Estimated by a model fitted to DFT

ML-estimated HSE06 predicts that a vacancy left by a missing O atom adjacent to interstitial K in monoclinic HfO2 has an energy gain upon v_O(0) + K_i(+1) → v_O–K_i(+1) of 0.66 eV.

estimated HSE06 gives a complex of C replacing an O atom and Na in place of one Si atom in α-quartz SiO2 a binding energy for E_F pinned at the valence band's top of 7.25 eV.

ML-HSE06 gives the Ba_Ga-Na_i pair in wurtzite GaN (space group P63mc) a binding energy for Ba_Ga(0) + Na_i(+1) → Ba_Ga–Na_i(+1) of 0.4 eV.

ML-HSE06 predicts that the Pd-on-Si substitution adjacent to the Ag-on-Si substitution in diamond cubic Si (space group Fd-3m) has a binding energy when E_F lies at mid-gap of 1.58 eV.